Estimated by a model fitted to DFT

ML-predicted HSE06 gives substitutional Al on the Hf site as a nearest neighbour of a single Ti atom replacing Zr in Hf0.5Zr0.5O2 in hafnia's polar orthorhombic form, with Hf and Zr in alternate (001) planes a binding energy (positive if they attract) (Al_Hf(-1) + Ti_Zr(0) → Al_Hf–Ti_Zr(-1)) of 0.21 eV. surrogate HSE06 gives an aluminum vacancy beside sodium replacing an aluminum atom in α-Al2O3 (R-3c) an energy lowering upon pairing, Na_Al(0) + v_Al(+1) → Na_Al–v_Al(+1) of 2.06 eV. surrogate HSE06 predicts that a single Pd atom replacing Si and a vacant Ge site on neighbouring sites in zinc-blende SiGe (an ordered alloy) has a binding energy (positive if they attract) (Pd_Si(0) + v_Ge(0) → Pd_Si–v_Ge(0)) of 2.08 eV. ML-HSE06 predicts that F substituting for O and a single Cl interstitial on neighbouring sites in monoclinic ZrO2 has a binding energy of the pair in charge state +1 of 0.2 eV. surrogate HSE06 predicts that the nearest-neighbour pair of Y on the Ge sublattice and one Fe atom in place of a host Ge atom in alpha-quartz GeO2 (P3121) has an energy lowering upon pairing, Fe_Ge(0) + Y_Ge(+1) → Fe_Ge–Y_Ge(+1) of 1.19 eV. estimated HSE06 predicts that Cu on Zn's site next to Hf on Zn's site in wurtzite ZnO has a binding energy (positive if they attract) (Cu_Zn(0) + Hf_Zn(+2) + e⁻ → Cu_Zn–Hf_Zn(+1)) of 0.81 eV. estimated HSE06 gives a complex of substitutional Li on the Si sublattice and a Fe_i interstitial in 4H-SiC (P63mc) a pair binding energy (Li_Si(0) + Fe_i(+1) → Li_Si–Fe_i(+1)) of 2.49 eV. estimated HSE06 predicts that Ga substituting for Zn and substitutional P on the Te site side by side in ZnTe (F-43m) has a complex binding energy, Ga_Zn(+1) + P_Te(-1) → Ga_Zn–P_Te(0) of 0.64 eV. surrogate HSE06 gives Ga at an Y site paired with substitutional Hf on the Y sublattice in bixbyite Y2O3 a binding energy (positive if they attract) (Ga_Y(-2) + Hf_Y(+1) → Ga_Y–Hf_Y(-1)) of 0.73 eV. ML-estimated HSE06 predicts that Hf on the Ga site paired with Te substituting for Sb in zinc-blende GaSb has a binding energy when E_F lies at the conduction band's bottom of 0.19 eV. ML-HSE06 predicts that the 1NN complex of a single Fe interstitial with As occupying one O site in bixbyite In2O3 has a binding energy of the pair in charge state +5 of -1.07 eV. ML-predicted HSE06 predicts that one Cl atom in place of a host N atom adjacent to Cd substituting for B in cubic BN has a complex binding energy for total charge -1 of 1.22 eV. ML-predicted HSE06 predicts that a complex of a missing O atom and a Li interstitial in monoclinic HfO2 has a pair binding energy (v_O(0) + Li_i(+1) → v_O–Li_i(+1)) of 0.69 eV. ML-HSE06 predicts that C on S's site next to Ti on W's site in bulk 2H-WS2 has a binding energy when E_F lies at mid-gap of -0.16 eV. ML-predicted HSE06 predicts that Hf on Ce's site next to Ti on Ce's site in fluorite CeO2 has a fixed-charge binding energy for Hf_Ce(0) + Ti_Ce(+1) → Hf_Ce–Ti_Ce(+1) of 0.35 eV. surrogate HSE06 gives the C_O-Sc_Si pair in alpha-quartz SiO2 (P3221) a binding energy, neutral complex from neutral partners of 2.56 eV. estimated HSE06 predicts that P on Sr's site next to Sc on Ti's site in tetragonal SrTiO3 (I4/mcm) has a binding energy (positive if they attract) (P_Sr(+3) + Sc_Ti(-1) → P_Sr–Sc_Ti(+2)) of 0.27 eV. surrogate HSE06 predicts that the nearest-neighbour pair of one Na atom in place of a host Ga atom and the Hf-on-Ga substitution in β-Ga2O3 has a pair binding energy at total charge +2 of -0.05 eV. ML-predicted HSE06 predicts that Ca on La's site next to interstitial Cl in rhombohedral LaAlO3 has a binding energy (positive if they attract) (between neutral defects) of 2.5 eV. ML-HSE06 predicts that a complex of Ag replacing a Cd atom and C in place of one Te atom in cubic CdTe has a binding energy with the Fermi level at the valence band's top of 0.62 eV. ML-HSE06 gives C on Si's site next to Te on N's site in β-Si3N4 a Fermi-level-dependent binding energy at the valence band's top of 1.95 eV. surrogate HSE06 predicts that a Na_In substitution paired with a P_In substitution in CuAu-I ordered InGaAs2 (P-4m2) (an ordered alloy) has a pair binding energy for a Fermi level at the valence band's top of 1.07 eV. estimated HSE06 gives N on O's site next to Ti on In's site in crystalline InGaZnO4, with Ga and Zn ordered in rows a binding energy of the +1 complex of -0.08 eV. ML-HSE06 gives a complex of oxygen in place of one silicon atom and a palladium atom occupying a silicon site in silicon a binding energy (positive if they attract) (between neutral defects) of 1.98 eV. ML-estimated HSE06 predicts that S at a site normally held by O in the first coordination shell of the Al-on-Ti substitution in rutile TiO2 has a fixed-charge binding energy (q = +5) of 1.17 eV. ML-estimated HSE06 gives a complex of Zn on the Ga sublattice and Lu on the Ga sublattice at nearest-neighbour separation in zinc-blende GaAs a binding energy in the neutral charge state of 0.03 eV. estimated HSE06 gives one Bi atom in place of a host Ge atom and the Ni_i defect side by side in germanium an energy gain upon Bi_Ge(+1) + Ni_i(0) → Bi_Ge–Ni_i(+1) of -0.1 eV. ML-predicted HSE06 gives C at an O site paired with Hf replacing a La atom in A-type La2O3 an energy lowering upon pairing, C_O(-2) + Hf_La(+1) → C_O–Hf_La(-1) of 0.97 eV. ML-predicted HSE06 gives the Ba_Ga-Cr_i complex in wurtzite GaN a binding energy (Fermi level at mid-gap) of 1.54 eV. ML-HSE06 predicts that Si on Sc's site next to Ti on Sc's site in cubic Sc2O3 has a binding energy evaluated at mid-gap of 0.13 eV. ML-predicted HSE06 predicts that the N-on-O substitution and one Li atom in place of a host Be atom side by side in wurtzite BeO has a stabilization energy of the pair in Li_Be(-1) + N_O(-1) → Li_Be–N_O(-2) of -1.33 eV. surrogate HSE06 predicts that a Si atom occupying a C site paired with a Sn atom occupying a C site in C (Fd-3m) has a binding energy of the pair in charge state +1 of -2 eV.